orthorhombic MnMg$_{3}$Te$_{4}$ in Pmn2$_{1}$ | ML-r²SCAN+rVV10 | vibrational free energy at 200 K: -4.2 meV atom⁻¹